Estimated by a model fitted to DFT

P-4m2 AlInP2(100) [zincblende (110)] on P63/mmc BN(0001); estimated r2SCAN+rVV10; work of separation 0.28 J m⁻²
film of Al(100) [Fm-3m] on CaSnF₆(11-20) [R-3]; estimated r2SCAN+rVV10 (remark: this method failed a lab check: work of separation); work of separation 1.61 J m⁻²
I4/mcm V5Si3(100) on Pmmn Ag3Sn(001); estimated r2SCAN+rVV10; work of separation 2.65 J m⁻²
Cmcm DyCl3(010) on Pnma SnS(100); estimated r2SCAN+rVV10; work of separation 0.3 J m⁻²
film of Ag₃Sn(021) [Pmmn] on AgScSe₂(10-12) [P-3m1]; estimated r2SCAN+rVV10 (remark: this method failed a lab check: work of separation); work of separation 0.89 J m⁻²
Fm-3m Ir2P(111) on Im-3m Fe(100); estimated r2SCAN+rVV10; work of separation 3.73 J m⁻²
film of Fe(110) [Im-3m] on CuS₂(100) [Pa-3]; estimated r2SCAN+rVV10; work of separation 2.78 J m⁻²
film of Sr₂GeSe₄(010) [Ama2] on TiO₂(101) [I4₁/amd]; estimated r2SCAN+rVV10; work of separation 0.65 J m⁻²
film of Ni(111) [Fm-3m] on PrCd(100) [Pm-3m]; estimated r2SCAN+rVV10; work of separation 3.47 J m⁻²
Sr(111) on TiSi2(001) (C49 structure); estimated r2SCAN+rVV10 (remark: this method has passed no lab check, and failed one on pairs that react); work of separation 1.5 J m⁻²
Ti-terminated Ti₂AlN(0001)–Ni(111) interface; estimated r2SCAN+rVV10 (remark: this method has passed no lab check, and failed one on pairs that react); work of separation 5.64 J m⁻²
V(110) on MoB(110) (α-MoB structure); estimated r2SCAN+rVV10 (remark: this method has passed no lab check, and failed one on pairs that react); work of separation 5.16 J m⁻²
Ti-terminated CaTiO₃(010)–Sr(111) interface; estimated r2SCAN+rVV10 (remark: this method failed a lab check: a work of adhesion's change between two substrates); work of separation 1.9 J m⁻²
film of Ca₄Bi₂O(001) [I4/mmm] on SnO₂(110) [P4₂/mnm]; estimated r2SCAN+rVV10; work of separation 1.25 J m⁻²
P42/ncm AuBr(001) on P42/mnm GeO2(101); estimated r2SCAN+rVV10; work of separation 0.24 J m⁻²
film of PtGe(001) [Pnma] on Ag(110) [Fm-3m]; estimated r2SCAN+rVV10; work of separation 1.86 J m⁻²